Estimates for ideal, clean interfaces

We ran ML-estimated r2SCAN+rVV10 on a P6̄m2 NbN(101̄2)/Pmmn Ag₃Sn(001) stack and found that its interfacial work of separation is 2.7 J/m^2.
We ran ML-estimated r2SCAN+rVV10 on a Cmcm VB(010)/Pm3̄m MgAg(110) stack and found that its interfacial work of separation is 2.73 J/m^2.
When a Fd3̄m ZrW₂(100)/Fm3̄m RbI(100) stack is calculated with ML-estimated r2SCAN+rVV10 (remark: this method failed a lab check: work of separation), the interfacial work of separation is 0.97 J/m^2.
We ran ML-estimated r2SCAN+rVV10 on a Pnma Co₂Si(101)/P4/mbm Nb₃B₂(111) stack and found that its interfacial work of separation is 5.04 J/m^2.
We ran ML-estimated r2SCAN+rVV10 on I4/mmm Pt2Si(112) on I-43d Y2C3(110) and found that its interfacial work of separation is 2.83 J/m^2.
When the NbN(110)/Ti(0001) interface is calculated with ML-estimated r2SCAN+rVV10 (remark: this method has passed no lab check, and failed one on pairs that react), the interfacial work of separation is 4.63 J/m^2.
When a Pm3̄m PrCd(111)/Im3̄m V(111) stack is calculated with ML-estimated r2SCAN+rVV10, the interfacial work of separation is 2.9 J/m^2.
When a Pm3̄m FeRh(110)/P4₁2₁2 SiO₂(001) stack is calculated with ML-estimated r2SCAN+rVV10 (remark: this method failed a lab check: work of separation), the interfacial work of separation is 2.2 J/m^2.
When Cmcm SrSn(111) on R-3 CaSnO3(10-14) is calculated with ML-estimated r2SCAN+rVV10 (remark: this method failed a lab check: work of separation), the interfacial work of separation is 1.14 J/m^2.
When P63/mmc Zn(0001) on P6/mmm LaGa2(0001) is calculated with ML-estimated r2SCAN+rVV10, the interfacial work of separation is 1.97 J/m^2.
When P63/mmc Cr2AlC(0001) on F-43m GaSb(110) is calculated with ML-estimated r2SCAN+rVV10 (remark: this method failed a lab check: work of separation), the interfacial work of separation is 2.82 J/m^2.
When Fm-3m LaTe(100) on P63/m PrBr3(11-20) is calculated with ML-estimated r2SCAN+rVV10 (remark: this method failed a lab check: work of separation), the interfacial work of separation is 0.48 J/m^2.
We ran ML-estimated r2SCAN+rVV10 on Ru(0001) on Ga2O3(0001) (corundum structure) (remark: this method failed a lab check: a work of adhesion's change between two substrates) and found that its interfacial work of separation is 1.62 J/m^2.
When a Pm3̄m NbO(100)/Pm3̄m ZrIr₃(100) stack is calculated with ML-estimated r2SCAN+rVV10, the interfacial work of separation is 5.5 J/m^2.
When Fm-3m PtSn2(110) on Fm-3m HoS(100) is calculated with ML-estimated r2SCAN+rVV10, the interfacial work of separation is 1.31 J/m^2.
We ran ML-estimated r2SCAN+rVV10 on Im-3m Na(110) on P63/mmc Pt2B(10-10) and found that its interfacial work of separation is 1.97 J/m^2.
We ran ML-estimated r2SCAN+rVV10 on a Cmcm Zr₃AlN(001)/P6₃/mmc V₂GaC(0001) stack and found that its interfacial work of separation is 3.79 J/m^2.
When a P4₂/mnm MoO₂(100)/P4/mmm MnPt(101) stack is calculated with ML-estimated r2SCAN+rVV10, the interfacial work of separation is 1.77 J/m^2.
When a Fm3̄m Au(110)/Pm3̄m MgAg(110) stack is calculated with ML-estimated r2SCAN+rVV10, the interfacial work of separation is 2.61 J/m^2.
When an Im3̄m Mo(111)/P2₁/c As₂S₃(010) stack is calculated with ML-estimated r2SCAN+rVV10 (remark: this method failed a lab check: work of separation), the interfacial work of separation is 2.74 J/m^2.
When a P6₃/mmc Er(0001)/P3̄m1 La₂O₂Se(0001) stack is calculated with ML-estimated r2SCAN+rVV10 (remark: this method failed a lab check: work of separation), the interfacial work of separation is 1.67 J/m^2.
When P63/mmc Tm(0001) on Fm-3m ThGe(100) is calculated with ML-estimated r2SCAN+rVV10, the interfacial work of separation is 2.39 J/m^2.
When the Ni₂Si(101)/Li(110) interface is calculated with ML-estimated r2SCAN+rVV10 (remark: this method has passed no lab check, and failed one on pairs that react), the interfacial work of separation is 2.56 J/m^2.
We ran ML-estimated r2SCAN+rVV10 on an I4̄2d ZnGeAs₂(110)/P3̄m1 CaMg₂Sb₂(0001) stack and found that its interfacial work of separation is 0.79 J/m^2.